Estimates for ideal, clean interfaces

Compound; Method; Remark; Work of separation [J/m²]
Pnma TiSi(110) on top of I4/mmm TiGa3(112); ML-estimated r²SCAN+rVV10; -; 2.53
Fd-3m LaNi2(110) on R-3m B(01-12); ML-estimated r²SCAN+rVV10; this method failed a lab check: work of separation; 3.65
Sn(100) deposited on Si-terminated Mo3Si(110); ML-estimated r²SCAN+rVV10; this method has passed no lab check, and failed one on pairs that react; 1.48
Pd(111) on LaOCl(001) (matlockite structure); ML-estimated r²SCAN+rVV10; this method failed a lab check: a work of adhesion's change between two substrates; 0.72
Fd-3m YNi2(110) on top of C2/m Ni3Sn4(20-1); ML-estimated r²SCAN+rVV10; -; 3.24
Pm-3m TbMg(100) on top of Cmcm Zr3AlN(021); ML-estimated r²SCAN+rVV10; -; 2.78
Im-3m Nb(100) on top of Pm-3m VRh3(111); ML-estimated r²SCAN+rVV10; -; 4.66
Fm-3m Cu(111) on Ibam Ba2ZnAs2(010); ML-estimated r²SCAN+rVV10; this method failed a lab check: work of separation; 1.09
P4/mmm FePt(101) on top of Pm-3m SrHg(100); ML-estimated r²SCAN+rVV10; -; 2.35
P6/mmm SrAg5(10-10) on top of P6_3/mmc Co(0001); ML-estimated r²SCAN+rVV10; -; 2.2
Fm-3m HfB12(110) on top of P6_3/mmc Zr(10-10); ML-estimated r²SCAN+rVV10; -; 5.48
R-3c Ni3C(01-12) on top of P6_3mc MgTe(10-10); ML-estimated r²SCAN+rVV10; this method failed a lab check: work of separation; 1.81
P6_3/mmc PdTe(10-10) on top of Fm-3m NbC(100); ML-estimated r²SCAN+rVV10; -; 0.87
I4/mcm CoSn2(100) on top of F-43m AlP(110); ML-estimated r²SCAN+rVV10; this method failed a lab check: work of separation; 0.78
P4/nmm ThOS(001) on Pnma Sb2S3(101); ML-estimated r²SCAN+rVV10; -; 0.54
Pm-3m NdZn(110) on P63/mmc Ti2AlN(0001); ML-estimated r²SCAN+rVV10; -; 3.03